Q: What does ML-r2SCAN give for Ag₂Sb₄O₁₁ in Pmmn?
A: The incompressibility is 129 GPa.

Q: What does ML-r2SCAN+rVV10 give for NaZr2Te4 in P2/m?
A: The incompressibility is 30.9 GPa.

Task: estimate the ML-r2SCAN, quasi-harmonic to first order result for SrMo₂Ge₂C in P4/mmm.
Answer: αV/3 at 300 K (r2SCAN) 9.0 ppm/K

Q: What does ML-r2SCAN+rVV10 with HSE06 band edges give for the Na₃PaF₈(110) (I4/mmm)/BaCu₂S₂(001) (Pnma) heterojunction?
A: The valence band offset of Na₃PaF₈ with respect to BaCu₂S₂ is -5.17 eV.